According to ML-r2SCAN meta-GGA, monoclinic HfSi23O48 in C2/m has a B0 of 121 GPa.